Machine-learning estimates, not calculations

Calculations on interstitial Ga next to interstitial N in wurtzite GaN in P63mc with surrogate HSE06 yield a binding energy (positive if they attract) (Fermi level at the valence band's top) of -1.3 eV.
With ML-estimated HSE06, we obtain for the Te_Si-Vac_C complex in 4H-carborundum a binding energy (positive if they attract) (Fermi level at the conduction band's bottom) of 3.96 eV.
Calculations on the Hf_Ca-Na_i complex in fluorite calcium difluoride with ML-predicted HSE06 yield a binding energy (positive if they attract) (between neutral defects) of 1.12 eV.
Calculations on the Ge_Hf-Ta_Si complex in hafnon (hafnium(IV) silicate) with ML-HSE06 (remark: shallow levels aren't counted) yield a transition level below conduction band (+1/-1) of 2.89 eV.
Calculations on the Be_Si-Sr_Si complex in α-quartz silicon(IV) oxide with ML-predicted HSE06 (remark: shallow levels aren't counted) yield a transition level below conduction band (-1/-2) of 4.11 eV.
With ML-HSE06, we obtain for the Lu_Hf-Sn_Hf complex in monoclinic hafnium dioxide in P2_1/c, #14 (remark: shallow levels aren't counted) a transition level above valence band (0/-1) of 0.58 eV.
With surrogate r2SCAN, we obtain for interstitial vanadium diffusion in ordered zinc-blende Si0.5Ge0.5 (net charge 0) a migration barrier of 1.44 eV.
Calculations on P on Hf's site next to Si on Hf's site in HfZrO4 in Pc (an ordered alloy) with estimated HSE06 yield a binding energy (positive if they attract) (P_Hf(+1) + Si_Hf(+1) → P_Hf–Si_Hf(+2)) of 0.76 eV.
Calculations on Te on Ge's site next to interstitial Cr in diamond-cubic Ge in Fd-3m with ML-estimated HSE06 yield a binding energy (positive if they attract) (Fermi level at mid-gap) of 0.01 eV.
Calculations on the Ag_Al-F_O complex in sapphire (aluminium oxide) with surrogate HSE06 (remark: shallow levels aren't counted) yield a transition level below conduction band (-1/-3) of 0.28 eV.
Calculations on the Zr_Sr-C_i complex in tetragonal strontium titanium oxide in I4/mcm, #140 with ML-predicted HSE06 (remark: shallow levels aren't counted) yield a transition level above valence band (+1/0) of 3.04 eV.
Calculations on C on O's site next to F on O's site in MgO in Fm-3m with surrogate HSE06 (remark: shallow levels aren't counted) yield a transition level above valence band (+5/+3) of 1.24 eV.
Calculations on the C_O-Vac_In complex in c-indium sesquioxide with ML-estimated HSE06 yield a binding energy (positive if they attract) (C_O(+4) + v_In(-1) → C_O–v_In(+3)) of 6.34 eV.
With estimated HSE06, we obtain for the As_Al-Re_Al complex in wurtzite aluminium nitride in P6_3mc, #186 (remark: shallow levels aren't counted) a transition level above valence band (+4/+3) of 1.14 eV.
With ML-estimated HSE06, we obtain for substitutional Pt next to the vanadium interstitial in diamond cubic elemental silicon a binding energy (positive if they attract) (Pt_Si(0) + vanadium_i(+1) → Pt_Si–vanadium_i(+1)) of 1.24 eV.
With ML-predicted HSE06, we obtain for interstitial Zr diffusion in zinc-blende ZnSe (singly positive) a migration barrier of 1.5 eV.
With estimated HSE06, we obtain for the C_S-F_i complex in 2H-molybdenum(IV) sulfide in P6_3/mmc, #194 (remark: shallow levels aren't counted) a transition level above valence band (-1/-2) of 1.31 eV.
With ML-r2SCAN, we obtain for interstitial P diffusion in cuprite dicopper oxide (singly negative) a migration barrier of 0.64 eV.
With ML-predicted HSE06, we obtain for P on Ga's site next to a vacancy of Ga in zinc-blende GaAs in F-43m a binding energy (positive if they attract) (between neutral defects) of 2.43 eV.
With estimated HSE06, we obtain for the Ca_Sn-Y_Sn complex in rutile tin(IV) oxide a binding energy (positive if they attract) (Ca_Sn(0) + Y_Sn(-1) → Ca_Sn–Y_Sn(-1)) of 0.79 eV.
Calculations on the Ta_Si-Si_i complex in β-trisilicon tetranitride with ML-HSE06 (remark: shallow levels aren't counted) yield a transition level above valence band (-2/-3) of 5.34 eV.
With ML-predicted r2SCAN, we obtain for interstitial vanadium diffusion in orthorhombic disilicon dinitride oxide (net charge 0) a migration barrier of 0.63 eV.
With ML-HSE06, we obtain for the Vac_La-Na_i complex in rhombohedral perovskite lanthanum aluminum oxide a binding energy (positive if they attract) (v_La(-1) + Na_i(+1) → v_La–Na_i(0)) of 1.77 eV.
With ML-estimated r2SCAN, we obtain for diffusion of W-site O via W vacancies in bcc wolfram a migration barrier of 1.78 eV.
Calculations on the Fe_i-H_i complex in monoclinic zirconium oxide in P2_1/c, #14 with ML-predicted HSE06 (remark: shallow levels aren't counted) yield a transition level above valence band (0/-1) of 4.2 eV.
Calculations on Sb migration by the vacancy mechanism in C in Fd-3m (diamond-cubic, on C's site, paired with a vacancy of C, charge +1) with estimated HSE06 yield a migration barrier of 11.11 eV.
Calculations on the Nb_Sn-O_i complex in alpha-tin(II) oxide in P4/nmm, #129 with ML-predicted HSE06 yield a binding energy (positive if they attract) (Nb_Sn(+1) + O_i(-2) → Nb_Sn–O_i(-1)) of 1.01 eV.
With surrogate HSE06, we obtain for the In_Ga-Mn_Ga complex in beta-gallia in C2/m, #12 a binding energy (positive if they attract) (between neutral defects) of 0.04 eV.
With ML-HSE06, we obtain for Ga on P's site next to Na on In's site in zinc-blende InP in F-43m a binding energy (positive if they attract) (Fermi level at mid-gap) of 1.28 eV.
With estimated r2SCAN, we obtain for diffusion of Te-site O via Te vacancies in zinc-blende ZnTe (net charge +4) a migration barrier of 1.45 eV.